At the ML-PBEsol+U level, Ni2V5Al2O14 (Pm) (remark: without LO-TO splitting) shows a highest Γ-point phonon frequency of 794 cm⁻¹.
According to ML-r²SCAN, PtSrO2 (Pmna) (remark: without LO-TO splitting) has a highest Γ-point phonon frequency of 628 cm⁻¹.